Estimates for ideal, clean interfaces

ML-r2SCAN+rVV10 gives Fm-3m K2SnCl6(110) on Fm-3m HoN(100) a separation work of 0.39 J m⁻². ML-r2SCAN+rVV10 predicts that I4/mcm Zr2Si(211) on P63/mmc Tm(10-11) has a separation work of 2.76 J m⁻². ML-r2SCAN+rVV10 gives Fm-3m Ag(100) on Pnma Ir2Si(001) a separation work of 2.52 J m⁻². ML-r2SCAN+rVV10 predicts that Pb(111)/Ca-terminated CaSnO$_{3}$(010) (orthorhombic perovskite type) (remark: this method failed a lab check: a work of adhesion's change between two substrates) has an ideal work of separation (W$_{sep}$) of 0.53 J m⁻².